According to ML-r²SCAN+rVV10, amorphous Ge43Si30Te27 (remark: a learned potential made the glass) has a density of 4.67 g/cm³. According to ML-r²SCAN+rVV10, melt-quenched amorphous Zr-Nb-Hf-O (cation ratio Zr:Nb:Hf = 53:26:21) (remark: a learned potential made the glass) has a density of 6.08 g/cm³. At the ML-r²SCAN+rVV10 level, melt-quenched amorphous Hf₃₅.₄O₅₂.₃N₁₂.₃ (remark: a learned potential made the glass) shows a density of 9.80 g/cm³. According to ML-r²SCAN+rVV10, melt-quenched amorphous (Ti₀.₇₂Ge₀.₁₅Te₀.₁₃)O₂ (remark: a learned potential made the glass) has a density of 4.18 g/cm³.